{"compound": "melt-quenched amorphous Al0.38La0.3Ti0.19Y0.13O1.595", "method": "ML-r²SCAN+rVV10", "remark": "a learned potential made the glass", "mass density [g cm⁻³]": 4.70}
{"compound": "Hf3ZrO4 (11-26)", "space_group": "R3, #146", "system": "from the bulk band edges", "method": "ML-r²SCAN+U", "ionization energy [eV]": 3.47}
{"compound": "melt-quenched amorphous As28S23Sb35Se14", "method": "ML-r²SCAN+D3", "remark": "a learned potential made the glass", "estimated Eg (without band tails) [eV]": 1.35}
{"compound": "CsHgAuSe2", "space_group": "Cmme, #67", "method": "ML-hybrid DFT (HSE06)", "estimated band-gap energy [eV]": 2.23}
{"compound": "TiCu6Zn", "space_group": "Pmm2, #25", "method": "ML-r²SCAN+rVV10", "formation energy from the elements [eV atom⁻¹]": -0.08}
{"compound": "rhombohedral Ba2BiSbO6 (11-20) on top of cubic PbS (111)", "method": "ML-r²SCAN+rVV10 with HSE06 band edges", "valence band lineup (Ba2BiSbO6 measured from PbS) [eV]": -1.69}
{"compound": "Ti2Fe2AsPb", "space_group": "P-6", "system": "Fe and Ti on each other's sites, charge: 0", "method": "ML-DFT (r2SCAN)", "close anti-site pair energy [eV]": 1.09}
{"compound": "Mg8GaFeCu7Ag7Au8", "space_group": "P4/nmm, #129", "method": "ML-DFT (r2SCAN)", "plasma frequency ωp [eV]": 5.89}